Estimates, from a fitted model

compound | ML-estimated band gap [electron volts]
Fe0.94Co0.06I2 (P-3m1): 4.44
Li₂Tl₂SiSe₆ (Cc): 1.71
Ba₂ErH₇: 3.01
Na₂Al₂Bi₂S₃Br₈: 2.17
K₆SeI₄: 3.61
Ge₀.₇₅Ba₀.₂₅Se: 1.60
In₂SiTe: 0.98
In0.7Ho0.3VO4: 3.11
Y5Cu2Ni2P3O19: 3.03
ReSeO: 1.02
Y₅Mo₁.₇I₀.₃O₁₂: 1.80
Ho₀.₉₆La₀.₀₄Bi₂BrO₄: 2.38
Ag₃FeAs₁.₉C₀.₁O₈: 2.23
In₀.₀₂Tl₁.₉₈O₃: 2.29
CdSe0.15Te0.85: 1.41
La₀.₈₈₂Y₀.₀₉₈FeO₃: 2.18